Machine-learning estimates, not calculations

ML-r2SCAN+rVV10 run on LiO (10-10) deposited on CsCuO (010) finished: work per unit area to separate the interface into two free surfaces = 0.62 J/m²
ML-r2SCAN+rVV10 run on Ag (001) deposited on Mo5Si3 (101) (W5Si3 type) (remark: this method has passed no lab check, and failed one on pairs that react) finished: reversible work per unit area to separate the interface into two free surfaces = 2.37 J/m²
ML-r2SCAN+rVV10 run on Cu3Al (100) deposited on PrBr3 (10-10) (remark: this method failed a lab check: work of separation) finished: work per unit area to separate the interface into two free surfaces = 0.32 J/m²
ML-r2SCAN+rVV10 run on TmAu (111) deposited on SrAg5 (0001) finished: work per unit area to separate the interface into two free surfaces = 2.14 J/m²
ML-r2SCAN+rVV10 run on CsPbF3 (110) deposited on AlAs (110) finished: work per unit area to separate the interface into two free surfaces = 1 J/m²
ML-r2SCAN+rVV10 run on C2/m TaAs2(10-1) on Pm-3m HoTl(111) finished: work per unit area to separate the interface into two free surfaces = 2.3 J/m²
ML-r2SCAN+rVV10 run on CoGa3 (100) deposited on BaS (100) (remark: this method failed a lab check: work of separation) finished: work per unit area to separate the interface into two free surfaces = 0.9 J/m²
ML-r2SCAN+rVV10 run on RbNdSe2 (10-14) deposited on KO (110) finished: work per unit area to separate the interface into two free surfaces = 0.61 J/m²
ML-r2SCAN+rVV10 run on CdTe (100) deposited on Sr4P2O (001) finished: work per unit area to separate the interface into two free surfaces = 0.83 J/m²
ML-r2SCAN+rVV10 run on I-43d Cu15Si4(100) on Fm-3m PaN(100) finished: work per unit area to separate the interface into two free surfaces = 2.36 J/m²
ML-r2SCAN+rVV10 run on NbIr (100) deposited on hexagonal MoS2 (0001) (remark: this method failed a lab check: work of separation) finished: work per unit area to separate the interface into two free surfaces = 1.89 J/m²
ML-r2SCAN+rVV10 run on Cu3Au (111) deposited on Nb (111) finished: work per unit area to separate the interface into two free surfaces = 3.27 J/m²
ML-r2SCAN+rVV10 run on Ru5Si3 (100) deposited on PaAs2 (001) finished: work per unit area to separate the interface into two free surfaces = 3.19 J/m²
ML-r2SCAN+rVV10 run on I4/mmm WSi2(110) on P-3c1 Mg4Nb2O9(0001) (remark: this method failed a lab check: work of separation) finished: work per unit area to separate the interface into two free surfaces = 0.87 J/m²
ML-r2SCAN+rVV10 run on P63/mmc Tm(0001) on Pm-3n Cr3Si(100) finished: work per unit area to separate the interface into two free surfaces = 3.69 J/m²
ML-r2SCAN+rVV10 run on YGa2 (11-20) deposited on LaOS (110) (remark: this method failed a lab check: work of separation) finished: work per unit area to separate the interface into two free surfaces = 1.67 J/m²
ML-r2SCAN+rVV10 run on Cmcm ZrTe5(010) on P63/mmc InSe(0001) (remark: this method failed a lab check: work of separation) finished: work per unit area to separate the interface into two free surfaces = 0.19 J/m²
ML-r2SCAN+rVV10 run on LaCuO3 (01-12) deposited on NaCl (110) (remark: this method failed a lab check: work of separation) finished: work per unit area to separate the interface into two free surfaces = 0.65 J/m²
ML-r2SCAN+rVV10 run on P42/mnm CrO2(100) on P-4m2 InGaP2(001) [zincblende (100)] (remark: this method failed a lab check: work of separation) finished: work per unit area to separate the interface into two free surfaces = 0.89 J/m²
ML-r2SCAN+rVV10 run on TbZn (110) deposited on Zr2Ni (101) finished: work per unit area to separate the interface into two free surfaces = 2.72 J/m²
ML-r2SCAN+rVV10 run on HgIn (01-12) deposited on MoP2 (010) finished: work per unit area to separate the interface into two free surfaces = 1.35 J/m²
ML-r2SCAN+rVV10 run on HfGe2 (001) deposited on DyH2 (111) finished: work per unit area to separate the interface into two free surfaces = 1.72 J/m²
ML-r2SCAN+rVV10 run on Ce(111) on CdF2(110) (fluorite structure) (remark: this method failed a lab check: a work of adhesion's change between two substrates) finished: reversible work per unit area to separate the interface into two free surfaces = 3 J/m²
ML-r2SCAN+rVV10 run on Pnma PtSi(011) on Pnma Co2Si(100) finished: work per unit area to separate the interface into two free surfaces = 3.81 J/m²